Output of a DFT surrogate for materials that may not exist (not simulated directly).

We ran ML-r²SCAN with HSE06 band edges on germanium(110) with a ZrIr3 overlayer (remark: this method failed a lab check) and found that its Schottky barrier to the conduction band is 0.52 eV.

When 4H-SiC(000-1) with a scandium monogermanide overlayer is calculated with ML-r²SCAN with HSE06 band edges (remark: this method failed a lab check), the Schottky barrier to the conduction band is 1.50 eV.